Neural-network predictions for real and hypothetical materials.

ML-HSE06 with spin–orbit coupling predicts that the Ge–Si₀.₈₁₂₅Ge₀.₁₈₇₅ heterointerface, strained to Ge₀.₉₀₆₂₅Sn₀.₀₉₃₇₅ (001) (remark: this method failed a lab check) has a valence band offset (first layer relative to the second layer) of 0.38 eV.
ML-HSE06 with spin–orbit coupling predicts that the GaSb–Hg₀.₃₁₂₅Zn₀.₆₈₇₅Se₀.₁₈₇₅Te₀.₈₁₂₅ heterointerface, strained to ZnTe (110) (remark: this method failed a lab check) has a valence band offset (first layer relative to the second layer) of 0.58 eV.
ML-HSE06 with spin–orbit coupling gives the InP₀.₆₈₇₅Sb₀.₃₁₂₅–Al₀.₆₈₇₅Ga₀.₃₁₂₅Sb heterointerface, strained to InP (001) (remark: this method failed a lab check) a valence band offset (first layer relative to the second layer) of -0.27 eV.
ML-HSE06 with spin–orbit coupling predicts that the In₀.₆₂₅Al₀.₃₇₅As–In₀.₇₅Al₀.₂₅As₀.₁₂₅P₀.₈₇₅ heterointerface, strained to GaP (001) (remark: this method failed a lab check) has a valence band offset (first layer relative to the second layer) of 0.46 eV.
ML-HSE06 with spin–orbit coupling gives the Ge–AlAs₀.₅₆₂₅P₀.₄₃₇₅ heterointerface, strained to GaP₀.₆₈₇₅Sb₀.₃₁₂₅ (110) (remark: this method failed a lab check) a valence band offset (first layer relative to the second layer) of 1.43 eV.
ML-HSE06 with spin–orbit coupling predicts that Zn0.4375Cd0.5625Se/In0.5625Al0.375Ga0.0625Sb on InAs(001) (remark: this method failed a lab check) has a valence band offset (first layer relative to the second layer) of -1.41 eV.
ML-HSE06 with spin–orbit coupling gives the In₀.₆₂₅Al₀.₃₇₅As–Al₀.₁₈₇₅Ga₀.₈₁₂₅As₀.₉₃₇₅Sb₀.₀₆₂₅ heterointerface, strained to GaP₀.₇₅Sb₀.₂₅ (001) (remark: this method failed a lab check) a valence band offset (first layer relative to the second layer) of 0.01 eV.
ML-HSE06 with spin–orbit coupling predicts that Hg0.3125Cd0.25Mg0.4375S0.6875Se0.3125/Hg0.25Mg0.75Se on InP(001) (remark: this method failed a lab check) has a valence band offset (first layer relative to the second layer) of -0.13 eV.
ML-HSE06 with spin–orbit coupling gives the In₀.₁₈₇₅Ga₀.₈₁₂₅As₀.₂₅Sb₀.₇₅–In₀.₂₅Al₀.₂₅Ga₀.₅As₀.₂₅Sb₀.₇₅ heterointerface, strained to GaSb (001) (remark: this method failed a lab check) a valence band offset (first layer relative to the second layer) of 0.12 eV.
ML-HSE06 with spin–orbit coupling gives In0.1875Al0.8125As0.125Sb0.875/InP on Al0.5Ga0.5Sb(001) (remark: this method failed a lab check) a valence band offset (first layer relative to the second layer) of 0.42 eV.
ML-HSE06 with spin–orbit coupling predicts that the In₀.₁₈₇₅Ga₀.₈₁₂₅As₀.₁₈₇₅P₀.₈₁₂₅–In₀.₃₁₂₅Al₀.₅₆₂₅Ga₀.₁₂₅P heterointerface, strained to GaAs (001) (remark: this method failed a lab check) has a valence band offset (first layer relative to the second layer) of 0.43 eV.
ML-HSE06 with spin–orbit coupling predicts that the Hg₀.₆₈₇₅Zn₀.₁₈₇₅Cd₀.₁₂₅S₀.₀₆₂₅Te₀.₉₃₇₅–Hg₀.₅Cd₀.₅S₀.₁₂₅Te₀.₈₇₅ heterointerface, strained to CdTe (001) (remark: this method failed a lab check) has a valence band offset (first layer relative to the second layer) of 0.13 eV.
ML-HSE06 with spin–orbit coupling predicts that the Si₀.₂₈₁₂₅Ge₀.₇₁₈₇₅–GaAs₀.₆₈₇₅Sb₀.₃₁₂₅ heterointerface, strained to GaAs (001) (remark: this method failed a lab check) has a valence band offset (first layer relative to the second layer) of -0.09 eV.
ML-HSE06 with spin–orbit coupling gives the Si₀.₂₁₈₇₅Ge₀.₇₈₁₂₅–In₀.₂₅Ga₀.₇₅As₀.₃₇₅P₀.₆₂₅ heterointerface, strained to In₀.₇₅Al₀.₂₅As (001) (remark: this method failed a lab check) a valence band offset (first layer relative to the second layer) of 0.53 eV.
ML-HSE06 with spin–orbit coupling predicts that the In₀.₃₇₅Ga₀.₆₂₅As–In₀.₁₂₅Al₀.₈₇₅P₀.₁₈₇₅Sb₀.₈₁₂₅ heterointerface, strained to GaSb (001) (remark: this method failed a lab check) has a valence band offset (first layer relative to the second layer) of 0.09 eV.
ML-HSE06 with spin–orbit coupling gives the CdSe–Al₀.₅Ga₀.₅As heterointerface, strained to InP (001) (remark: this method failed a lab check) a valence band offset (first layer relative to the second layer) of -0.64 eV.
ML-HSE06 with spin–orbit coupling predicts that MgS0.875Te0.125/In0.8125Ga0.1875P on GaAs(001) (remark: this method failed a lab check) has a valence band offset (first layer relative to the second layer) of -1.11 eV.
ML-HSE06 with spin–orbit coupling gives the AlAs–In₀.₁₈₇₅Al₀.₈₁₂₅As heterointerface, strained to GaP (001) (remark: this method failed a lab check) a valence band offset (first layer relative to the second layer) of -0.19 eV.
ML-HSE06 with spin–orbit coupling predicts that the In₀.₈₁₂₅Ga₀.₁₈₇₅As–In₀.₃₁₂₅Ga₀.₆₈₇₅As heterointerface, strained to InP (001) (remark: this method failed a lab check) has a valence band offset (first layer relative to the second layer) of 0.02 eV.
ML-HSE06 with spin–orbit coupling gives the Si–Ge₀.₉₆₈₇₅Sn₀.₀₃₁₂₅ heterointerface, strained to GaAs (110) (remark: this method failed a lab check) a valence band offset (first layer relative to the second layer) of -0.68 eV.
ML-HSE06 with spin–orbit coupling gives the Al₀.₆₈₇₅Ga₀.₃₁₂₅P–ZnTe heterointerface, strained to AlAs₀.₀₆₂₅P₀.₉₃₇₅ (110) (remark: this method failed a lab check) a valence band offset (first layer relative to the second layer) of -1.30 eV.
ML-HSE06 with spin–orbit coupling gives the GaP₀.₃₁₂₅Sb₀.₆₈₇₅–GaAs₀.₆₈₇₅Sb₀.₃₁₂₅ heterointerface, strained to InP (001) (remark: this method failed a lab check) a valence band offset (first layer relative to the second layer) of 0.12 eV.
ML-HSE06 with spin–orbit coupling gives the Mg₀.₃₁₂₅Zn₀.₆₈₇₅O–In₀.₁₂₅Al₀.₅Ga₀.₃₇₅N heterointerface, strained to GaN (101̄0) (remark: this method failed a lab check) a valence band offset (first layer relative to the second layer) of -0.04 eV.
ML-HSE06 with spin–orbit coupling predicts that Hg0.0625Mg0.9375Te/Hg0.6875Cd0.3125Se0.1875Te0.8125 on CdS0.1875Te0.8125(110) (remark: this method failed a lab check) has a valence band offset (first layer relative to the second layer) of -0.87 eV.
ML-HSE06 with spin–orbit coupling predicts that the GaSb–In₀.₅Al₀.₅As heterointerface, strained to InP (001) (remark: this method failed a lab check) has a valence band offset (first layer relative to the second layer) of 1.15 eV.
ML-HSE06 with spin–orbit coupling predicts that the Al₀.₁₈₇₅Ga₀.₈₁₂₅As₀.₇₅Sb₀.₂₅–GaP heterointerface, strained to GaAs (001) (remark: this method failed a lab check) has a valence band offset (first layer relative to the second layer) of 0.58 eV.
ML-HSE06 with spin–orbit coupling predicts that the Hg₀.₃₇₅Cd₀.₁₂₅Mg₀.₅S–GaAs heterointerface, strained to GaAs (001) (remark: this method failed a lab check) has a valence band offset (first layer relative to the second layer) of -1.41 eV.
ML-HSE06 with spin–orbit coupling gives the GaAs₀.₃₁₂₅Sb₀.₆₈₇₅–In₀.₂₅Al₀.₇₅As₀.₅₆₂₅Sb₀.₄₃₇₅ heterointerface, strained to GaAs (110) (remark: this method failed a lab check) a valence band offset (first layer relative to the second layer) of 0.49 eV.
ML-HSE06 with spin–orbit coupling gives the GaAs₀.₅₆₂₅Sb₀.₄₃₇₅–Al₀.₁₂₅Ga₀.₈₇₅As heterointerface, strained to AlAs₀.₁₈₇₅Sb₀.₈₁₂₅ (001) (remark: this method failed a lab check) a valence band offset (first layer relative to the second layer) of 0.19 eV.
ML-HSE06 with spin–orbit coupling predicts that the Al₀.₇₅Ga₀.₂₅As₀.₅₆₂₅P₀.₄₃₇₅–Hg₀.₁₈₇₅Cd₀.₈₁₂₅Se heterointerface, strained to CdSe (001) (remark: this method failed a lab check) has a valence band offset (first layer relative to the second layer) of 0.50 eV.
ML-HSE06 with spin–orbit coupling predicts that the GaP–Ga₀.₁₈₇₅Al₀.₈₁₂₅As₀.₁₂₅P₀.₈₇₅ heterointerface, strained to InP (001) (remark: this method failed a lab check) has a valence band offset (first layer relative to the second layer) of 0.42 eV.
ML-HSE06 with spin–orbit coupling predicts that the In₀.₉₃₇₅Ga₀.₀₆₂₅As–In₀.₆₈₇₅Ga₀.₃₁₂₅As₀.₄₃₇₅Sb₀.₅₆₂₅ heterointerface, strained to InAs (001) (remark: this method failed a lab check) has a valence band offset (first layer relative to the second layer) of -0.47 eV.